Estimated by a model fitted to DFT

β-Ga2O3, interstitial Li atom and the C-on-Ga substitution side by side; ML-estimated HSE06; complex binding energy, C_Ga(+2) + Li_i(+1) → C_Ga–Li_i(+3) 0.03 eV
4H-silicon carbide in P63mc, pair made of copper at an interstitial site and vanadium incorporated on the silicon sublattice; ML-predicted hybrid DFT (HSE06); association energy (positive = bound) for Fermi energy at the conduction band edge 0.51 eV